According to ML-r2SCAN+rVV10, Tl3ZrSb3S8 (R-3m) has a me* of 0.24 m0. According to ML-r2SCAN meta-GGA, Co2HfSi (P4/mmm, tetragonal) has an intraband plasma frequency of 3.9 eV. According to ML-HSE06 hybrid DFT, Hg3MgS4 (P-43m, cubic) has an estimated energy band gap of 1.4 eV. At the ML-r2SCAN meta-GGA level, the (10-10) surface of CuO (P63/m) (from the bulk band edges) shows an ionisation energy of 5.6 eV.